Formula  Space group  System  Method  Ionization potential [eV]
Ca₂PtO₄  P6̄2m, No. 189  (112̄0) surface plane  ML-DFT-r2SCAN  3.49
Sn(SO₄)₂·2H₂O  P2₁/c, No. 14  (140) surface plane  ML-r2SCAN+rVV10  8.10
Li2GeO2  P-1  (011) surface  ML-r2SCAN+rVV10  4.33
Tl₄Ta₂S₁₁  P1̄, No. 2  (001) surface plane  ML-DFT-r2SCAN  5.23